tetragonal La-In-Sn compound LaIn₂Sn (space group P4/mmm), (203) slab / ML-r²SCAN / electron work function: 3.60 eV
KInAs2O7 (space group P-1) / ML-r²SCAN / static k value: 8.4
glassy tin silicon gallium zinc oxide (Sn₀.₄₈Si₀.₁₉Ga₀.₁₈Zn₀.₁₅O₁.₇₆) / ML-r²SCAN+rVV10 (remark: a learned potential made the glass) / E: 108 GPa
monoclinic K₇RbAlGa₇Cu₈F₄₈ (space group C2/c) / ML-HSE06 / estimated bandgap: 5.02 eV